Estimated by a model fitted to DFT

ThIr$_5$ (10$\bar{1}$0) (P6/mmm) covered by Ru$_4$Si$_3$ (010) (Pnma) by estimated r2SCAN+rVV10 => work of separation 4.21 J/m²
AlGa$_3$N$_4$ (010) (Cm) [wurtzite (11-20)] covered by SrTl (110) (Pm$\bar{3}$m) by estimated r2SCAN+rVV10 (remark: this method failed a lab check: work of separation) => work of separation 1.29 J/m²
Ba$_2$TiO$_4$ (10$\bar{1}$) (P2$_1$/c) covered by CaTiO$_3$ (001) (Pnma) by estimated r2SCAN+rVV10 => work of separation 1.21 J/m²
P63/mmc PdTe(0001) on R-3m KErS2(0001) by estimated r2SCAN+rVV10 (remark: this method failed a lab check: work of separation) => work of separation 0.48 J/m²
Re (0001) on top of TiAl-terminated antiperovskite-type Ti$_3$AlN (111) by estimated r2SCAN+rVV10 (remark: this method has passed no lab check, and failed one on pairs that react) => work of separation 5.21 J/m²
P42/mnm IrO2(100) on P4/mmm FeNi(100) by estimated r2SCAN+rVV10 => work of separation 4.25 J/m²
Pd$_3$Sn (100) (Pm$\bar{3}$m) covered by Al (110) (Fm$\bar{3}$m) by estimated r2SCAN+rVV10 => work of separation 3.83 J/m²
AgMg (110) on top of N-terminated δ-MoN-type MoN (11$\bar{2}$0) by estimated r2SCAN+rVV10 (remark: this method has passed no lab check, and failed one on pairs that react) => work of separation 1.57 J/m²
Pm-3m Ni3Ge(100) on Fm-3m Au(111) by estimated r2SCAN+rVV10 => work of separation 3.68 J/m²
V$_5$Si$_3$ (110) (I4/mcm) covered by LaRh$_2$ (110) (Fd$\bar{3}$m) by estimated r2SCAN+rVV10 => work of separation 4.03 J/m²
La$_3$TaO$_7$ (110) (Cmcm) covered by TaNi$_3$ (001) (Pmmn) by estimated r2SCAN+rVV10 (remark: this method failed a lab check: work of separation) => work of separation 1.43 J/m²
Sr$_2$Ta$_2$O$_7$ (010) (Cmcm) covered by Fe$_3$Si (110) (Fm$\bar{3}$m) by estimated r2SCAN+rVV10 (remark: this method failed a lab check: work of separation) => work of separation 1.46 J/m²
P4/mmm CuAu(001) on P42/mnm CoF2(101) by estimated r2SCAN+rVV10 (remark: this method failed a lab check: work of separation) => work of separation 1.15 J/m²
F-43m CdS(110) on R-3m RbSmS2(10-14) by estimated r2SCAN+rVV10 => work of separation 0.64 J/m²
Nb (110) (Im$\bar{3}$m) covered by ZrSi$_2$ (010) (Cmcm) by estimated r2SCAN+rVV10 => work of separation 4.74 J/m²
Sn (110) (I4$_1$/amd) covered by NiSi$_2$ (111) (Fm$\bar{3}$m) by estimated r2SCAN+rVV10 => work of separation 1.42 J/m²
Ge (100) (Fd$\bar{3}$m) covered by TiRu (100) (Pm$\bar{3}$m) by estimated r2SCAN+rVV10 (remark: this method failed a lab check: work of separation) => work of separation 3.48 J/m²
Ir(111) on MgGa2O4(001) (spinel structure) by estimated r2SCAN+rVV10 (remark: this method failed a lab check: a work of adhesion's change between two substrates) => work of separation 1.08 J/m²
ZrW$_2$ (100) (Fd$\bar{3}$m) covered by YB$_{12}$ (110) (Fm$\bar{3}$m) by estimated r2SCAN+rVV10 => work of separation 5.29 J/m²
RuAl (110) on top of orthorhombic perovskite-type YAlO$_3$ (010) by estimated r2SCAN+rVV10 (remark: this method failed a lab check: a work of adhesion's change between two substrates) => work of separation 2.36 J/m²
P-31c Ti3O(10-10) on P4/mmm CoPt(101) by estimated r2SCAN+rVV10 => work of separation 4.2 J/m²
Fe$_2$O$_3$ (0001) (R$\bar{3}$c) covered by SnSb$_2$Te$_4$ (0001) (R$\bar{3}$m) by estimated r2SCAN+rVV10 => work of separation 0.51 J/m²
MnF$_2$ (100) (P4$_2$/mnm) covered by LiI (110) (Fm$\bar{3}$m) by estimated r2SCAN+rVV10 => work of separation 0.48 J/m²
Mg$_2$Si (110) (Fm$\bar{3}$m) covered by Ca$_3$SnO (100) (Pm$\bar{3}$m) by estimated r2SCAN+rVV10 => work of separation 0.96 J/m²
TiSi$_2$ (001) (Cmcm) covered by Co$_2$Si (101) (Pnma) by estimated r2SCAN+rVV10 => work of separation 4.31 J/m²
CuInO$_2$ (01$\bar{1}$2) (R$\bar{3}$m) covered by Zr$_2$Ni (110) (I4/mcm) by estimated r2SCAN+rVV10 (remark: this method failed a lab check: work of separation) => work of separation 3.5 J/m²
P21 HfZrO4(001) [ferroelectric hafnia (100)] on Pm-3m K3AuO(110) by estimated r2SCAN+rVV10 => work of separation 0.61 J/m²
RbDyO$_2$ (0001) (R$\bar{3}$m) covered by CrGeTe$_3$ (0001) (R$\bar{3}$) by estimated r2SCAN+rVV10 => work of separation 0.29 J/m²
P63mc BeO(0001)A on Ibam SiS2(100) by estimated r2SCAN+rVV10 => work of separation 0.19 J/m²
Fm-3m Pb(110) on Fm-3m YN(100) by estimated r2SCAN+rVV10 (remark: this method failed a lab check: work of separation) => work of separation 0.85 J/m²
CuAu (101) on top of Si$_3$N$_4$ (0001) (β-silicon nitride type) by estimated r2SCAN+rVV10 (remark: this method failed its lab check) => work of separation 1.31 J/m²
LaS (100) (Fm$\bar{3}$m) covered by YPd$_3$ (110) (Pm$\bar{3}$m) by estimated r2SCAN+rVV10 => work of separation 2.28 J/m²